Neural-network predictions for possibly hypothetical materials.

Calculations on rhombohedral Sn3Ge6PdBr5Cl6 [R-3m] with ML-r²SCAN yield a volume of 30 Å³ per atom.

Calculations on trigonal Gd2SiBr2 [P-3m1] with ML-r2SCAN+rVV10 yield a volume of 30 Å³ per atom.

With ML-GGA-PBEsol, we obtain for tetragonal ZnRhTa [P4/nmm] a volume of 15 Å³ per atom.

Calculations on Gd15UW7SbO48 [P1] with ML-r2SCANh yield a volume of 13 Å³ per atom.

With ML-r2SCAN+rVV10, we obtain for monoclinic Sn2TeSe3 [Pm] a volume of 28 Å³ per atom.

Calculations on hexagonal Al3Y5La [P-62m] with ML-r²SCAN yield a volume of 28 Å³ per atom.

Calculations on CaCo2 [I41/amd] with ML-r²SCAN yield a volume of 18 Å³ per atom.

Calculations on rhombohedral Ni2In2SnGeO12B2 [R-3] with ML-r²SCAN yield a volume of 11 Å³ per atom.

Calculations on monoclinic CuNiSc2 [P21/m] with ML-r²SCAN yield a volume of 17 Å³ per atom.

With ML-r²SCAN, we obtain for orthorhombic Ho2SrO4 [Pnma] a volume of 14 Å³ per atom.

Calculations on tetragonal W2CeSi2 [I4/mcm] with ML-r²SCAN yield a volume of 18 Å³ per atom.

With ML-r2SCAN+rVV10, we obtain for LaNiBi [F-43m] a volume of 25 Å³ per atom.

With ML-r2SCAN+U, we obtain for monoclinic Sc2TiMg2O8 [C2/c] a volume of 11 Å³ per atom.

Calculations on monoclinic Sn2BaF10 [C2/c] with ML-r²SCAN yield a volume of 15 Å³ per atom.

With ML-r2SCAN+rVV10, we obtain for tetragonal Bi3FeZr2 [P-4m2] a volume of 24 Å³ per atom.

Calculations on orthorhombic Mg2CdS3 [Cmc21] with ML-HSE yield a volume of 24 Å³ per atom.

Calculations on Sr3CrN4 [Pmn21] with ML-HSE yield a volume of 18 Å³ per atom.

With ML-r²SCAN, we obtain for orthorhombic Mg2ZnSc [Cmcm] a volume of 20 Å³ per atom.

With ML-HSEsol, we obtain for triclinic Ga3OSeS [P1] a volume of 20 Å³ per atom.

Calculations on FePdF4 [P-1] with ML-r2SCAN+U yield a volume of 13 Å³ per atom.

Calculations on cubic WSiRuAl [F-43m] with ML-r²SCAN yield a volume of 14 Å³ per atom.

With ML-r²SCAN, we obtain for hexagonal Ga3Pd2CoHf3 [P-62m] a volume of 16 Å³ per atom.

With ML-r2SCAN+U, we obtain for Au2ZrTiO5 [R-3m] a volume of 14 Å³ per atom.

Calculations on monoclinic Ga2Ni2O3 [P21/m] with ML-r²SCAN yield a volume of 11 Å³ per atom.